{"formula": "hexagonal Bi3In3LaPd3Sr", "sg": "P-62m, no. 189", "xc": "ML-r2SCAN meta-GGA", "plasma frequency along the direction where it is highest [eV]": 3.62}
{"formula": "monoclinic Co3Nb16Nd4Ni", "sg": "P2_1/m, no. 11", "xc": "ML-r2SCAN meta-GGA", "plasma frequency along the direction where it is highest [eV]": 2.89}
{"formula": "trigonal Ge7Ti10", "sg": "P-31m, no. 162", "xc": "ML-r2SCAN meta-GGA", "plasma frequency along the direction where it is highest [eV]": 2.71}
{"formula": "orthorhombic Au2Pd3Tl3", "sg": "Pmmm, no. 47", "xc": "ML-r2SCAN meta-GGA", "plasma frequency along the direction where it is highest [eV]": 5.96}
{"formula": "hexagonal HW", "sg": "P6_3/mmc, no. 194", "xc": "ML-r2SCAN meta-GGA", "plasma frequency along the direction where it is highest [eV]": 6.73}
{"formula": "tetragonal Cu4La5Mg", "sg": "P4/mmm, no. 123", "xc": "ML-r2SCAN meta-GGA", "plasma frequency along the direction where it is highest [eV]": 4.54}
{"formula": "monoclinic Au2Hf3Zn4", "sg": "C2/m, no. 12", "xc": "ML-r2SCAN meta-GGA", "plasma frequency along the direction where it is highest [eV]": 5.95}
{"formula": "GaZr4S3", "sg": "P63/mmc", "xc": "ML-r2SCAN meta-GGA", "plasma frequency along the direction where it is highest [eV]": 3.47}
{"formula": "orthorhombic IrMn6", "sg": "Cmcm, no. 63", "xc": "ML-r2SCAN meta-GGA", "plasma frequency along the direction where it is highest [eV]": 3.60}
{"formula": "monoclinic Ba3Cu2Ga4", "sg": "C2/m, no. 12", "xc": "ML-r2SCAN meta-GGA", "plasma frequency along the direction where it is highest [eV]": 3.60}
{"formula": "monoclinic C2Ta2Zr", "sg": "C2/c, no. 15", "xc": "ML-r2SCAN meta-GGA", "plasma frequency along the direction where it is highest [eV]": 4.38}
{"formula": "monoclinic Co2Pd4Tb3", "sg": "C2/m, no. 12", "xc": "ML-r2SCAN meta-GGA", "plasma frequency along the direction where it is highest [eV]": 2.66}